Estimated by a model fitted to DFT

1. monoclinic HfO2, nearest-neighbor pair of a Sc atom occupying a Hf site and Mo substituting for Hf: ML-predicted HSE06 reaction energy gain for Mo_Hf(+1) + Sc_Hf(-1) → Mo_Hf–Sc_Hf(0) 0.29 eV
2. α-quartz SiO2, complex of the Y_Si substitutional defect and a single Y atom replacing Si at nearest-neighbour separation: surrogate HSE06 (remark: shallow levels aren't counted) +2/+1 level relative to the VBM 0.42 eV
3. wurtzite AlN, nearest-neighbor pair of Ta at an Al site and As at a N site: estimated HSE06 (remark: shallow levels aren't counted) +4/+2 charge-state transition energy above the VBM 0.12 eV
4. MgO (Fm-3m), In on Mg's site next to Sc on Mg's site: ML-estimated HSE06 charge-neutral pair binding energy 0.4 eV